Ag2ZnSiTe3Se (#8), temperature: 300 by ML-r2SCAN meta-GGA → isotopically pure average lattice thermal conductivity at 300 K (r2SCAN, BTE) 0.88 W m-1 K-1
Na2Se(110) on top of hexagonal MoS2(0001) by ML-r2SCAN+rVV10 (remark: this method failed a lab check) → ideal work of separation 0.28 J/m^2
junction between NaTa0.5Sb0.5O3 and NaTa0.25Sb0.75O3, strained to NdScO3 (001) by an ML model of a dielectric-dependent hybrid + SOC (remark: this method failed a lab check) → VBO (NaTa0.5Sb0.5O3 − NaTa0.25Sb0.75O3) -0.01 eV
Fr4LiCe2Ag3Te6Se2 (P2/c) by ML-r2SCAN+rVV10 → hole effective mass 1.25 m0
amorphous As26In9Se65 by ML-r2SCAN+rVV10 (remark: a learned potential made the glass) → ρ 4.66 g cm⁻³
tantalum(V) oxide (#8), F substitutional on O, in the growth that favours it most by ML-r2SCAN with HSE06 band edges (remark: further charges may be stable) → defect formation enthalpy with the Fermi energy at midgap -0.91 eV
Zn2TeS (#29) by ML-r2SCAN meta-GGA → static relative permittivity 9.8
In0.6875Ga0.3125As/In0.25Al0.75As0.25Sb0.75 on In0.5625Al0.4375As(001) by ML-HSE06 + SOC (remark: this method failed a lab check) → VBO (In0.6875Ga0.3125As − In0.25Al0.75As0.25Sb0.75) -0.39 eV
single-layer arsenene/1T-TaSe2 interface by ML-r2SCAN+rVV10 with HSE06 band edges (remark: this method failed a lab check) → Schottky barrier height for electrons 1.26 eV
In0.375Ga0.625As0.0625Sb0.9375/In0.25Al0.75As0.1875Sb0.8125 on GaSb(001) by ML-HSE06 + SOC (remark: this method failed a lab check) → CBO (In0.25Al0.75As0.1875Sb0.8125 − In0.375Ga0.625As0.0625Sb0.9375) 0.66 eV
Na3Ca2ZrO6 (#12) by ML-r2SCAN meta-GGA (remark: without LO-TO splitting) → ω_max(Γ) 555 cm-1
Bi6ZrO12 (#148) by ML-r2SCAN+rVV10 → bulk modulus 92 GPa
bismuth monophosphide (#12) by ML-r2SCAN+rVV10 → predicted E_gap 0.00 eV
Y17Zr21InC40N (#166) by ML-DFT (PBEsol) → modulus of rigidity 121 GPa
cadmium thioindate (#1) by ML-r2SCAN+rVV10 → modulus of rigidity 15.4 GPa
a-TiO1.71N0.19–Si interface by ML-r2SCAN with hybrid band edges (remark: a learned potential made the glass; this method failed a lab check) → CBO (Ti1O1.71N0.19 − Si) -0.06 eV
melt-quenched amorphous iron-titanium-zirconium (65 at.% Fe, 26 at.% Ti and 9 at.% Zr) by ML-r2SCAN meta-GGA (remark: a learned potential made the glass) → ρ 6.72 g cm⁻³
lanthanum yttriate (#62), at 300 K by ML-r2SCAN meta-GGA → isotopically pure lattice thermal conductivity 2.10 W m-1 K-1
Ni3W on top of a-HfO2 by ML-r2SCAN meta-GGA (remark: a learned potential made the glass) → work of adhesion Wad for rigid separation 2.01 J/m^2
glassy Te18.8B17.4O63.8 by ML-r2SCAN with HSE06's shift (remark: a learned potential made the glass; this method failed a lab check) → predicted Eg (Tauc) 3.78 eV
WPd4Au (#47), (210) surface plane by ML-RPBE → RPBE adsorption energy of O -0.50 eV
HfAl2N (#65) by ML-PBEsol + SOC → electron-phonon resistivity at 300 K 19.2 μΩ cm
Na2Tl4S3 (#12), Na vacancy by ML-HSE06 hybrid DFT (remark: further charges may be stable) → (0/-1) charge transition level above the VBM 0.07 eV
Fm-3m NaCl(110) on P63/mmc Co(0001) by ML-r2SCAN+rVV10 (remark: this method failed a lab check) → ideal work of separation 0.76 J/m^2